Estimates, from a fitted model

For each compound: ML-estimated band gap E_g [eV]; ML-estimated volume per atom [Å^3]
cubic Cs2LiNdF6 (space group Fm-3m, cubic) = 9.82 17.78
Na2SnSeO6 = 3.62 12.00
CsEuH3 = 2.18 21.6
LaCsZnSe3 = 2.82 32.0
Ga0.15P3.85Ru = 0.61 15.32
Tb2InSe4Cl = 1.71 24.4
Sr11V6O26 = 3.10 15.23
Mg0.96Cr0.04O = 5.15 9.39